Predictions of a model fitted to DFT for known or invented materials

- (211) tetragonal AlHg2 surface in I4/mcm: an ML model of the study of adsorption in HSE06+D4 (starting from r²SCAN's structures) ΔE_ads of C (HSE06-D4) 3.9 eV
- amorphous SiO2/HfO2 gate stack with 75% Nb–25% Tc oxide dipole layer: ML-DFT (r2SCAN) (remark: a learned potential made the glass; this method failed a lab check; the HfO2 is largely crystalline) Vth change -0.29 V
- amorphous SiO2/HfO2 gate stack with 75% Po–25% Hg oxide dipole layer: ML-DFT (r2SCAN) (remark: a learned potential made the glass; this method failed a lab check; the HfO2 is largely crystalline) Vth change -0.82 V
- Mn2VS3 in R-3m, neutral S vacancy, S-rich: ML-r²SCAN+rVV10 E_f 3.8 eV
- hexagonal KC7Bi3 in P6/m, K and Bi on each other's sites, charge: 0: ML-DFT (r2SCAN) formation energy of a close antisite pair 2.4 eV
- (10-11) trigonal CoEr2B6 surface in P-3m1: ML-DFT (r2SCAN) workfunction 3.6 eV
- trigonal GaAgCaF6 in P-31c: ML-DFT (r2SCAN) average electron effective mass 0.6 mₑ
- Y0.5La0.5ScO3/La0.5Y0.5Al0.75Lu0.25O3 interface (substrate: KTa0.5Sb0.5O3(001)): an ML model of a dielectric-dependent hybrid + SOC (remark: this method failed a lab check) barrier height for electrons going from La0.5Y0.5ScO3 to La0.5Y0.5Al0.75Lu0.25O3 0.5 eV
- tetragonal NiCo2Sc3 in P4/mmm, Co and Ni on each other's sites, charge: 0: ML-DFT (r2SCAN) formation energy of a close antisite pair 0.0 eV
- Sr2NiTeO6 in R-3m, (10-14) surface, from the bulk band edges: ML-hybrid DFT (HSE06) ionization potential 6.1 eV
- monoclinic Zn2V2O7(021) with an α-Li3N(10-10) overlayer: ML-r²SCAN+rVV10 (remark: this method failed a lab check) work of separation 1.4 J/m2
- amorphous Ge24Sn16S35Te25: ML-r²SCAN with HSE06's shift (remark: a learned potential made the glass; this method failed a lab check) predicted Tauc gap 0.9 eV